Output of a DFT surrogate (not first-principles results):

AuAg5Ba8 (I-4, No. 82) | ML-r²SCAN, quasi-harmonic to first order | average linear CTE at 300 K (r2SCAN): 19.2 ppm/°C
a-Si0.47Sr0.27P0.26O1.86 | ML-r²SCAN+rVV10 (remark: a learned potential made the glass) | formation energy per atom: -2.94 eV per atom
Ba2Ge (Fm-3m), Ba migration by the vacancy mechanism, charge: 2, path: the easiest | ML-r²SCAN on a learned potential's paths | Em: 0.46 eV
HfInZnIr3O6 (C2, No. 5) | ML-HSE06 | heat of formation: -1.50 eV per atom
SrTiO3/SrHf0.75Sn0.25O3 heterostructure on a (001) SrHf0.25Ti0.75O3 substrate | an ML model of a dielectric-dependent hybrid+SOC (remark: this method failed a lab check) | conduction-band offset (SrHf0.75Sn0.25O3 minus SrTiO3): 2.50 eV
SrTe(100) contacted by Ti3Al(0001) | ML-r²SCAN+rVV10 with HSE06 band edges (remark: this method failed a lab check) | Ec − EF at the interface: 0.17 eV
ordered Cs0.5Rb1.5VAgS4 (Pna21, No. 33) | ML-r²SCAN+rVV10 | hole effective mass mh*: 2.94 m_0
MgNa2SiTeSe3 (Cm, No. 8) | ML-r²SCAN | ion-clamped dielectric constant: 4.81
SnTl2As2O6 (P-3m1, No. 164) | ML-r²SCAN+rVV10 | heat of formation: -1.36 eV per atom
barium telluride (Fm-3m, No. 225), K_{Ba} center | ML-r²SCAN+rVV10 with HSE06 band edges (remark: further charges may be stable) | (0/−1) charge transition level above the VBM: 0.18 eV
wurtz-stannite GaCd2AgS4, (210) facet | ML-r²SCAN+rVV10 | ionization energy: 6.12 eV
Mo4Fe4PSi3 (Pmn21) | ML-PBEsol | incompressibility: 268 GPa
Ru3Al/a-ZrO2 interface | ML-r²SCAN (remark: a learned potential made the glass; this method failed a lab check) | EWF: 4.30 eV
a-Hf0.69Sr0.27Ti0.04O1.73 | ML-r²SCAN (remark: a learned potential made the glass) | zero-frequency dielectric constant: 16.8
Zn(0001)/1L WSSe (Se side down) | ML-r²SCAN+rVV10 with HSE06 band edges (remark: this method failed a lab check) | Ec − EF at the interface: 0.84 eV
C15H10Cl3N5O2 (P-1, No. 2) | ML-r²SCAN+rVV10 | hole effective mass mh*: 7.8 m_0
MgWO4·H2O (P21/c) | ML-r²SCAN | predicted energy band gap: 5.43 eV
TaC(100)/1L ZrNCl | ML-r²SCAN+rVV10 with HSE06 band edges (remark: this method failed a lab check) | Ec − EF at the interface: 0.03 eV
a-Hf0.61Ti0.3Ta0.09O2.045 | ML-r²SCAN with HSE06's shift (remark: a learned potential made the glass; this method failed a lab check) | predicted Tauc gap energy ET: 4.31 eV
Na2TeI6 (I4/mmm) | ML-r²SCAN+rVV10 | electron band mass: 0.42 m_0
BiZr3N (Cmcm, No. 63) | ML-r²SCAN | intrinsic resistivity at 300 K: 59 micro-ohm cm
UCu2Na2S4 (Imm2, No. 44) | ML-r²SCAN | r2SCAN electronic dielectric constant: 6.61
AlAs0.75P0.25/InAs heterostructure on a (110) InP substrate | ML-HSE06+SOC (remark: this method failed a lab check) | valence-band offset (AlAs0.75P0.25 minus InAs): -0.64 eV
aluminum (P63/mmc, No. 194), Co in dilute solid solution | ML-r²SCAN | solution energy referenced to the solute's elemental chemical potential: -0.62 eV
a-Zr0.32Si0.29B0.22Hf0.17O1.89 | ML-r²SCAN with HSE06's shift (remark: a learned potential made the glass; this method failed a lab check) | predicted Tauc gap energy ET: 5.56 eV
FeSF (Imma, No. 74) | ML-HSE06 | predicted energy band gap: 1.42 eV
amorphous SiO2/HfO2 with an oxide layer of 50% C and 50% Lu | ML-r²SCAN (remark: a learned potential made the glass; this method failed a lab check; the HfO2 is largely crystalline) | threshold voltage shift ΔVth: -0.326 V
zinc metavanadate (C2/m, No. 12), Zn vacancy hopping, ion charge: 2, path: the easiest | ML-r²SCAN on a learned potential's paths | Em: 0.68 eV
a-Si0.45Al0.3B0.25O1.725 | ML-r²SCAN (remark: a learned potential made the glass) | zero-frequency dielectric constant: 4.56
F-43m YNiSb(100) on Fm-3m NaF(100) | ML-r²SCAN+rVV10 with HSE06 band edges | valence-band offset (YNiSb minus NaF): 6.72 eV
PtCa2N2 (I4/mmm, No. 139) | ML-r²SCAN (remark: without LO-TO splitting) | highest phonon wavenumber at q = 0 (without LO–TO splitting): 765 cm^-1
GdZr3Hg3AuO12 (P-1) | ML-r²SCAN | direction-averaged coefficient of linear thermal expansion (CLTE) at 300 K: 6.7 ppm/°C